Estimates for ideal, clean interfaces

Task: estimate the ML-predicted r²SCAN+rVV10 result for Fm-3m NiSi2(110) on P-6m2 LiPd(10-11).
Answer: interfacial work of separation 2.53 J/m2

Task: estimate the ML-predicted r²SCAN+rVV10 result for the cubic SrMg(110)/cubic CdS(110) interface (remark: this method failed a lab check: work of separation).
Answer: interfacial work of separation 1.68 J/m2

Q: What does ML-predicted r²SCAN+rVV10 give for the hexagonal Nb₂GaC(10-10)/body-centered cubic Nb(110) interface?
A: The interfacial work of separation is 2.84 J/m2.

Task: estimate the ML-predicted r²SCAN+rVV10 result for the cubic VH₂(110)/hexagonal Co(0001) interface.
Answer: interfacial work of separation 3.58 J/m2

Task: estimate the ML-predicted r²SCAN+rVV10 result for I-42d CuInTe2(001) on P63/mmc BaAgP(10-10).
Answer: interfacial work of separation 1.11 J/m2

Q: What does ML-predicted r²SCAN+rVV10 give for PbF₂(110) covered by CoAl(110) (remark: this method failed a lab check: a work of adhesion's change between two substrates)?
A: The interfacial work of separation is 0.88 J/m2.

Task: estimate the ML-predicted r²SCAN+rVV10 result for the ζ-Fe2N-type W₂C(111)/tetragonal InBi(001) interface.
Answer: interfacial work of separation 2.31 J/m2

Q: What does ML-predicted r²SCAN+rVV10 give for the Mn5Si3-type Y₅Si₃(10-10)/orthorhombic InGaN₂(010) [wurtzite (10-10)] interface (remark: this method failed a lab check: work of separation)?
A: The interfacial work of separation is 2.68 J/m2.

Task: estimate the ML-predicted r²SCAN+rVV10 result for Fm-3m YSe(100) on Fm-3m ScSe(100).
Answer: interfacial work of separation 0.46 J/m2

Q: What does ML-predicted r²SCAN+rVV10 give for the hexagonal Li₃P(10-10)/orthorhombic Y₃TaO₇(110) interface?
A: The interfacial work of separation is 1 J/m2.

Task: estimate the ML-predicted r²SCAN+rVV10 result for the cubic YH₂(111)/monoclinic In₂Ge₂O₇(010) interface (remark: this method failed a lab check: work of separation).
Answer: interfacial work of separation 2.21 J/m2

Q: What does ML-predicted r²SCAN+rVV10 give for the tetragonal WSi₂(101)/cubic GeTe(111) interface (remark: this method failed a lab check: work of separation)?
A: The interfacial work of separation is 1.27 J/m2.

Task: estimate the ML-predicted r²SCAN+rVV10 result for the tetragonal NbAs(101)/hexagonal AlB₂(0001) interface.
Answer: interfacial work of separation 2.85 J/m2

Q: What does ML-predicted r²SCAN+rVV10 give for Fm-3m ScS(100) on Pm-3m CsAu(110) (remark: this method failed a lab check: work of separation)?
A: The interfacial work of separation is 0.47 J/m2.

Task: estimate the ML-predicted r²SCAN+rVV10 result for the orthorhombic CaAg(001)/rhombohedral B₁₃C₂(0001) interface.
Answer: interfacial work of separation 2.64 J/m2

Q: What does ML-predicted r²SCAN+rVV10 give for the tetragonal HgCdTe₂(001) [zincblende (100)]/tetragonal CuGaSe₂(110) interface?
A: The interfacial work of separation is 0.25 J/m2.

Q: What does ML-predicted r²SCAN+rVV10 give for the tetragonal ZrSiS(001)/cubic Na₂Se(111) interface (remark: this method failed a lab check: work of separation)?
A: The interfacial work of separation is 0.27 J/m2.

Task: estimate the ML-predicted r²SCAN+rVV10 result for Pnma PtGe(001) on I4/m Zr5Te4(100).
Answer: interfacial work of separation 1.15 J/m2

Q: What does ML-predicted r²SCAN+rVV10 give for the tetragonal BAsO₄(100)/cubic KBr(100) interface?
A: The interfacial work of separation is 0.23 J/m2.

Q: What does ML-predicted r²SCAN+rVV10 give for the tetragonal FePt(100)/cubic Xe(100) interface (remark: this method failed a lab check: work of separation)?
A: The interfacial work of separation is 0.21 J/m2.

Q: What does ML-predicted r²SCAN+rVV10 give for the pyrochlore Bi₂Ir₂O₇(110)/CsCl-type VTc(110) interface?
A: The interfacial work of separation is 3.66 J/m2.

Task: estimate the ML-predicted r²SCAN+rVV10 result for the tetragonal CuAlSe₂(110)/cubic CdTe(100) interface.
Answer: interfacial work of separation 0.29 J/m2

Task: estimate the ML-predicted r²SCAN+rVV10 result for P63/mmc V2AlC(10-10) on P2/c ZnWO4(110) (remark: this method failed a lab check: work of separation).
Answer: interfacial work of separation 2.06 J/m2

Task: estimate the ML-predicted r²SCAN+rVV10 result for the C54 RuAl₂(101)/orthorhombic TlAgTe(100) interface.
Answer: interfacial work of separation 1.15 J/m2

Q: What does ML-predicted r²SCAN+rVV10 give for the hexagonal MoN(11-20)/rhombohedral Ba₃As₂O₈(0001) interface (remark: this method failed a lab check: work of separation)?
A: The interfacial work of separation is 1.36 J/m2.

Q: What does ML-predicted r²SCAN+rVV10 give for the β-Co(111)/orthorhombic CaCl₂(110) interface (remark: this method failed a lab check: work of separation)?
A: The interfacial work of separation is 0.56 J/m2.

Task: estimate the ML-predicted r²SCAN+rVV10 result for Im-3m W(110) on Pnma Pd3B(110).
Answer: interfacial work of separation 4.31 J/m2

Q: What does ML-predicted r²SCAN+rVV10 give for Ca(111) on PdSi(111) (MnP structure) (remark: this method has passed no lab check, and failed one on pairs that react)?
A: The interfacial work of separation is 2.39 J/m2.

Task: estimate the ML-predicted r²SCAN+rVV10 result for layered boron nitride-type BN(0001) covered by Zn(0001) (remark: this method failed its lab check).
Answer: interfacial work of separation 0.3 J/m2

Q: What does ML-predicted r²SCAN+rVV10 give for the tetragonal YSi₂(001)/cubic RuAl(100) interface?
A: The interfacial work of separation is 5.49 J/m2.

Q: What does ML-predicted r²SCAN+rVV10 give for baddeleyite-type HfO₂(−111) covered by Zr(0001) (remark: this method failed a lab check: a work of adhesion's change between two substrates)?
A: The interfacial work of separation is 2.3 J/m2.

Task: estimate the ML-predicted r²SCAN+rVV10 result for ScPO₄(100) covered by Au(001) (remark: this method failed a lab check: a work of adhesion's change between two substrates).
Answer: interfacial work of separation 0.53 J/m2